Estimates for ideal, clean interfaces

We ran ML-r2SCAN+rVV10 on the AlF<sub>3</sub>(01−12)/K(110) interface (remark: this method failed a lab check: a work of adhesion's change between two substrates) and found that its work of interfacial separation per unit area is 0.6 J/m^2.
We ran ML-r2SCAN+rVV10 on cubic LaPb<sub>3</sub>(110) on an orthorhombic Ti<sub>9</sub>Se<sub>2</sub>(100) substrate and found that its interface separation energy is 2.5 J/m^2.
When hexagonal Zr(0001) on a hexagonal SrPd<sub>5</sub>(10-10) substrate is calculated with ML-r2SCAN+rVV10, the interface separation energy is 4.8 J/m^2.
We ran ML-r2SCAN+rVV10 on trigonal Ni<sub>2</sub>In<sub>3</sub>(10-10) on a rhombohedral MgTiO<sub>3</sub>(0001) substrate (remark: this method failed a lab check: work of separation) and found that its interface separation energy is 1.1 J/m^2.
When monoclinic Nb<sub>2</sub>Se(001) on an A15 W(110) substrate is calculated with ML-r2SCAN+rVV10, the interface separation energy is 3 J/m^2.
We ran ML-r2SCAN+rVV10 on R-3c Ti2O3(01-12) on P63/mmc Ru(10-11) and found that its interface separation energy is 3.3 J/m^2.
We ran ML-r2SCAN+rVV10 on cubic Mg<sub>3</sub>NF<sub>3</sub>(100) on a cubic GaAs(100) substrate and found that its interface separation energy is 1.1 J/m^2.
We ran ML-r2SCAN+rVV10 on Fm-3m ThGe(100) on Pm-3m ZrRh3(100) and found that its interface separation energy is 3.9 J/m^2.
We ran ML-r2SCAN+rVV10 on the RhSi(110)/Cu<sub>3</sub>Au(111) interface (remark: this method has passed no lab check, and failed one on pairs that react) and found that its work of interfacial separation per unit area is 2.8 J/m^2.
We ran ML-r2SCAN+rVV10 on TaN(10-11) [P-62m] on a B35 CoSn(10-10) substrate and found that its interface separation energy is 2.7 J/m^2.
When P42/n Zr3Ge(100) on Cmcm ScGe(111) is calculated with ML-r2SCAN+rVV10, the interface separation energy is 2.5 J/m^2.
We ran ML-r2SCAN+rVV10 on cubic FeNi<sub>3</sub>(100) on an orthorhombic SrGd<sub>2</sub>O<sub>4</sub>(001) substrate (remark: this method failed a lab check: work of separation) and found that its interface separation energy is 1.6 J/m^2.
When Fm-3m NbN(100) on P4/nmm NdOBr(001) is calculated with ML-r2SCAN+rVV10 (remark: this method failed a lab check: work of separation), the interface separation energy is 0.5 J/m^2.
We ran ML-r2SCAN+rVV10 on tetragonal Co<sub>2</sub>B(211) on a NaCl-type TbAs(100) substrate and found that its interface separation energy is 2.3 J/m^2.
When antifluorite Rh<sub>2</sub>P(110) on a cubic ZnSe(110) substrate is calculated with ML-r2SCAN+rVV10 (remark: this method failed a lab check: work of separation), the interface separation energy is 1.5 J/m^2.
When rhombohedral NaTmS<sub>2</sub>(10-14) on a cubic CdS(110) substrate is calculated with ML-r2SCAN+rVV10, the interface separation energy is 0.6 J/m^2.